Output of a DFT surrogate for known or invented materials (not calculations).

According to ML-r2SCAN with HSE06 band edges, the interface between WGe2 and Si(110) (remark: this method failed a lab check) has a Schottky barrier Φn of 0.52 eV. According to ML-r2SCAN, Hf4 Pt1 Ru3 (Cm, #8) has a shear elastic modulus of 75 GPa. According to ML-r2SCAN, the (001) surface of ZrMnB (P4/nmm) has a surface energy per unit area of 1.73 J/m². According to ML-r2SCAN, Cl2 Cu3 S2 (P2/m, #10) has a formation energy of -0.48 eV/atom. At the ML-r2SCAN+rVV10 with HSE06 band edges level, a film of Pd(001) on AlN(11−20) (wurtzite type) shows a Schottky barrier Φn of 3.46 eV. At the ML-r2SCAN with HSE06 band edges level, Ni3Al on AlGaAs2(001) (remark: this method failed a lab check) shows a Schottky barrier Φn of 0.92 eV. According to ML-r2SCAN, the dilute limit of Si doping in Cr (Im-3m, #229) has an enthalpy of solution from the pure element of -0.51 eV. According to ML-r2SCAN+rVV10 with HSE06 band edges, a Ca2AsI(0001)/Ca5P3O12F(0001) stack has a hole barrier from Ca2AsI into Ca5P3O12F of 2.42 eV. According to ML-r2SCAN, amorphous As39Hf8Se53 (remark: a learned potential made the glass) has an εs of 12.5. At the ML-HSE06 level, Va_Ca in Ca2 Sn1 (Pnma, #62) (remark: further charges may be stable) shows an ε(0/-) − Ev of 0.00 eV. At the ML-r2SCAN on a learned potential's paths level, Va_Ba migration in Ba5 O15 Ta4 (P-3c1, #165) (ion charge: 2, path: the easiest) shows a migration energy ΔEm of 0.94 eV. According to ML-RPBE, the (11-1) surface of Lu2HfFeTe4 (Cm) has a RPBE adsorption energy of CO of -1.42 eV. At the ML-r2SCAN level, In1 K1 Se4 Tl1 Y1 (P2/m, #10) shows an effective hole mass of 0.49 m_0. At the ML-HSE06 level, Ag2 Si1 Y2 (C2/c, #15) shows a predicted VBM–CBM gap of 0.00 eV. At the ML-r2SCAN level, NpHf3O8 (P-1) shows an ε(0) of 19.4. According to ML-r2SCAN, BiAg on amorphous SiO2 (remark: a learned potential made the glass; this method failed a lab check) has an effective work function (EWF) of 4.05 eV. At the ML-r2SCAN level, amorphous SiO2/HfO2 with a mixed-oxide dipole layer (50% Cs, 50% Ti) (remark: a learned potential made the glass; this method failed a lab check; the HfO2 is largely crystalline) shows a ΔVth of -1.132 V. At the ML-HSE06 level, Ca1 Ge1 La2 O6 (R-3, #148) shows a high-frequency relative permittivity of 4.01. According to ML-HSE06, Al6 Ca3 Ni2 Ru1 (Pm, #6) has a predicted VBM–CBM gap of 0.00 eV. At the ML-r2SCAN with HSE06 band edges level, Ni3Si on O-terminated diamond(001) (remark: this method failed a lab check) shows a Schottky barrier Φn of 3.31 eV. At the ML-r2SCAN level, Ge1 S16 Ti9 (C2/m, #12) (remark: without LO-TO splitting) shows an ω_max(Γ) of 389 cm-1. According to ML-r2SCAN+rVV10, the (101) surface plane of Ga1 Sb1 Zr4 (P4/mcc, #124) has an E_vac − EF of 3.60 eV. At the ML-HSE06 level, Va_H in Cu1 H6 K2 Os1 Si1 (P-1, #2) (remark: further charges may be stable) shows an ε(+/0) − Ev of 1.08 eV. According to ML-r2SCAN with HSE06 band edges, the interface between Ti2Pd3 and GaN(000-1) (remark: this method failed a lab check) has a Schottky barrier Φn of 0.85 eV.